glassy S₈₅Ga₁₅ by ML-DFT-HSE06 (remark: a learned potential made the glass) -> predicted electronic band gap ignoring tail states 2.4 eV
glassy SiO₂-SrO-Al₂O₃ (20.4 mol% SrO and 7.5 mol% Al₂O₃, balance SiO₂) by ML-DFT-HSE06 (remark: a learned potential made the glass) -> predicted E_g including tail states 5.5 eV
glassy Ta₀.₄₄Si₀.₃₈Al₀.₁₈OxNy (N/(N+O) = 0.35) by ML-DFT-r2SCAN (remark: a learned potential made the glass) -> predicted E_g including tail states 2.5 eV
amorphous Ga8Ge3Se89 by ML-DFT-HSE06 (remark: a learned potential made the glass) -> predicted electronic band gap ignoring tail states 2.0 eV
amorphous As66Al34 oxide by ML-DFT-r2SCAN (remark: a learned potential made the glass) -> predicted E_g including tail states 3.5 eV
glassy Te₃₂Sb₂₇As₂₃S₁₈ by ML-r²SCAN+D3 (remark: a learned potential made the glass) -> predicted electronic band gap ignoring tail states 1.2 eV
glassy SrO/TiO₂-doped SiO₂ (14 mol% SrO and 4 mol% TiO₂) by ML-DFT-HSE06 (remark: a learned potential made the glass) -> predicted E_g including tail states 4.8 eV
glassy MgO-SiO₂-Al₂O₃ (48 mol% SiO₂ and 2 mol% Al₂O₃, balance MgO) by ML-DFT-r2SCAN (remark: a learned potential made the glass) -> predicted E_g including tail states 4.3 eV
glassy Ta₂O₅-doped SiO₂ (11.1 mol% Ta₂O₅) by ML-DFT-HSE06 (remark: a learned potential made the glass) -> predicted E_g including tail states 5.5 eV
glassy Si₀.₆₂Y₀.₂Ta₀.₁₈OxNy (N/(N+O) = 0.12) by ML-DFT-HSE06 (remark: a learned potential made the glass) -> predicted E_g including tail states 4.4 eV
glassy Al₂O₃/Ta₂O₅-doped SiO₂ (5.3 mol% Al₂O₃ and 1.6 mol% Ta₂O₅) by ML-DFT-r2SCAN (remark: a learned potential made the glass) -> predicted E_g including tail states 4.7 eV
glassy TiO₂-SiO₂-MgO (33 mol% SiO₂ and 14 mol% MgO, balance TiO₂) by ML-DFT-HSE06 (remark: a learned potential made the glass) -> predicted E_g including tail states 4.2 eV